Calculated results with some random noise added

Formula  Space group  Case  Method  Remark  Result
rutile TiO2  -  Ga atom occupying a Ti site next to a H interstitial  approximate HSE06  sensitive to the host's soft mode  binding energy (positive if they attract) (Ga_Ti(-1) + H_i(+1) → Ga_Ti–H_i(0)) 0.37 eV
ferroelectric orthorhombic HfO2  -  C on O's site next to Sr on Hf's site  approximate HSE06  -  energy released by the reaction C_O(0) + Sr_Hf(-2) → C_O–Sr_Hf(-2) 0.36 eV
InP  F-43m  Sb atom at an interstitial site in charge state +1, zinc-blende  approximate r2SCAN  -  migration enthalpy (in all three dimensions) 0.96 eV
ZnSe  F-43m  interstitial B atoms with charge +3, zinc-blende  approximate r2SCAN  -  hopping barrier for long-range diffusion (in all three dimensions) 1.09 eV
diamond cubic Si  Fd-3m  Au on the Si sublattice paired with the In-on-Si substitution at nearest-neighbour distance  approximate HSE06  -  -1/-2 charge-state transition energy above the VBM 1.16 eV
zircon-type HfSiO4  -  Ti_Hf-H_i pair  approximate HSE06  -  energy released by the reaction Ti_Hf(-2) + H_i(-1) → Ti_Hf–H_i(-3) -0.26 eV
β-Ga2O3  C2/m  interstitial O atom paired with In occupying one Ga site at nearest-neighbour distance  approximate HSE06  -  thermodynamic charge transition level (+1/0) from the valence band 1.53 eV
In2O3  Ia-3  Mn migration by the interstitial mechanism, bixbyite, charge +3, unpaired electrons: 4  approximate r2SCAN  r2SCAN's barrier changed by +0.40 eV from the smaller supercell to the larger, so it may not be converged in the cell's size  migration barrier (in all three dimensions) 1.15 eV
low quartz (SiO2)  -  Ge on Si's site next to interstitial O  approximate HSE06  -  ε(-1/-2) referenced to the valence band edge 4.41 eV
diamond  -  Br(i), q = +1  approximate r2SCAN  -  migration enthalpy (in all three dimensions) 5.36 eV
wurtzite AlN  -  nitrogen vacancy beside lithium replacing an aluminum atom  approximate HSE06  -  transition level below conduction band (-1/-2) 0 eV
Hf0.5Zr0.5O2 in hafnia's polar orthorhombic form, with Hf and Zr in alternate (001) planes  -  C_O-N_O complex  approximate HSE06  a level of C_O–N_O may be missing  transition level above valence band (0/-1) 4.03 eV
monoclinic ZrO2  P21/c  Ca on the Zr sublattice as a nearest neighbour of the N_O substitutional defect  approximate HSE06  Ca_Zr–N_O(+5) may not be converged; the host may rearrange around Ca_Zr(0)  Fermi-level-dependent binding energy at the host's own trapped hole's level 1.07 eV
Y3Al5O12  -  diffusing Zn interstitials, q = +2, garnet  approximate r2SCAN  -  diffusion barrier (in all three dimensions) 0.27 eV
α-Al2O3  R-3c  nearest-neighbor pair of an Y atom occupying an Al site and C on the Al site  approximate HSE06  -  binding energy of the pair in charge state 0 0.66 eV
tetragonal SrTiO3  I4/mcm  one Mg atom in place of a host Ti atom in the first coordination shell of a vacant O site  approximate HSE06  sensitive to the host's soft mode; the perfect host can distort, which the reference lacks; the host may rearrange around Mg_Ti(0)  charge-neutral pair binding energy 5.49 eV
rutile SnO2  -  Zn on Sn's site next to Zn on Sn's site  approximate HSE06  the host may rearrange around Zn_Sn–Zn_Sn(-2)  binding energy (positive if they attract) (Zn_Sn(-1) + Zn_Sn(-1) → Zn_Sn–Zn_Sn(-2)) 1.27 eV
WSe2  P63/mmc  interstitial Si diffusion, bulk 2H, charge +2  approximate r2SCAN  -  migration enthalpy (within the (0 0 1) plane) 1 eV
CuAu-I ordered InGaAs2  -  Be_Ga-Be_Ga complex, an ordered alloy  approximate HSE06  Be_Ga–Be_Ga(-2) can rearrange into a lower defect  neutral-state association energy -0.53 eV
cuprite Cu2O  -  Zn occupying one Cu site as a nearest neighbour of a single Cu vacancy  approximate HSE06  -  energy gain upon Zn_Cu(+1) + v_Cu(-1) → Zn_Cu–v_Cu(0) 1.44 eV
zinc-blende GaP  -  one Zn atom in place of a host Ga atom as a nearest neighbour of the Mg_Ga substitutional defect  approximate HSE06  -  neutral complex dissociation energy 0.04 eV
4H-SiC  -  S_C-S_C pair  approximate HSE06  -  fixed-charge binding energy for S_C(0) + S_C(+1) → S_C–S_C(+1) 0.27 eV
rock-salt MgO  -  Na_Mg-V_Mg pair  approximate HSE06  -  stabilization energy of the pair in Na_Mg(-1) + v_Mg(-2) → Na_Mg–v_Mg(-3) -1.06 eV
zinc-blende GaAs  -  vacancy on the gallium site beside arsenic on the gallium site  approximate HSE06  As_Ga–v_Ga(+1) can rearrange into a lower defect; As_Ga–v_Ga can rearrange into a lower defect; v_Ga can rearrange into a lower defect  equilibrium binding energy at the valence band's top 0.74 eV
WS2  P63/mmc  H interstitial, q = +1, bulk 2H  approximate HSE06  -  hopping barrier for long-range diffusion (within the (0 0 1) plane) 0.5 eV
SiGe  F-43m  cobalt migration by the interstitial mechanism, ordered zinc-blende, charge +1, unpaired electrons: 2  approximate r2SCAN  -  hopping barrier for long-range diffusion (in all three dimensions) 0.47 eV
NiSi  Pnma  interstitial H diffusion, orthorhombic  approximate r2SCAN  -  activation energy for migration (along [0 1 0]) 0.42 eV
ZnS  F-43m  interstitial Ru diffusion, zinc-blende, charge +2  approximate HSE06  If the spin changes on the way, to 2 unpaired electrons, the barrier in r2SCAN in the smaller cell could be as low as 1.80 eV; If the spin changes on the way, to 4 unpaired electrons, the barrier in r2SCAN could be as low as 1.71 eV; If the spin changes on the way, to 4 unpaired electrons, the barrier in HSE06 could be as low as 1.87 eV  hopping barrier for long-range diffusion (in all three dimensions) 2.33 eV
ZrSiO4  -  mobile interstitial La in the +3 charge state, zircon-type  approximate r2SCAN  In r2SCAN a form with the displaced host atom further from the guest, or the host further rearranged, lies up to 0.2 eV below the lowest compact form  kinetic barrier to long-range diffusion (along [0 0 1]) 1.81 eV
beta-Si3N4  -  C_N-O_i pair  approximate HSE06  -  binding energy of the complex formed via C_N(-1) + O_i(0) → C_N–O_i(-1) 2.44 eV
cubic BN  -  interstitial hydrogen beside a missing boron atom  approximate HSE06  -  0/-1 level below the conduction band minimum 3.86 eV
cubic Sc2O3  -  Zr atom occupying a Sc site beside Mg replacing a Sc atom  approximate HSE06  -  binding energy with the Fermi level at mid-gap 0.37 eV